Approximate values from a learned model for possibly hypothetical materials:

When antisite Ag on the Sc sublattice (Ag_Sc) in Ag4Sc3AcCl8O4 [No. 5] is calculated with ML-r²SCAN with HSE06 band edges (remark: further charges may be stable), the (0/-) thermodynamic transition level above the valence band edge is 1.03 eV.
When Ta(110) on V2C(111) (ζ-Fe2N structure) is calculated with ML-r²SCAN+rVV10 (remark: this method failed a lab check), the interfacial cleavage energy is 4.56 J m⁻².
We ran ML-r²SCAN+D3 on melt-quenched amorphous Ga24S37Se9Te30 (remark: a learned potential made the glass) and found that its ΔEf is -0.34 eV/atom.
We ran ML-r2SCAN on Ni20Zr6P13 [No. 174] and found that its intrinsic resistivity at 300 K is 136 uOhm cm.